The (0001) surface of Y3ScSe6 in R-3 was studied in ML-r²SCAN+rVV10, where its surface energy γ equals 0.64 J m-2.
CaHf2C in Cmmm was studied in ML-r²SCAN, quasi-harmonic to first order, where its mean linear thermal expansion coefficient at 300 K from r2SCAN equals 7.9 10⁻⁶/K.
Within ML-r²SCAN+rVV10, amorphous Si48Ta31Al21 oxynitride with 17% N (remark: a learned potential made the glass) is found to have a dens. of 4.55 g cm⁻³.
Within ML-r2SCAN, Sc₃MoAl₈ intermetallic in R3m, rhombohedral is found to have a plasma frequency of 2.33 eV.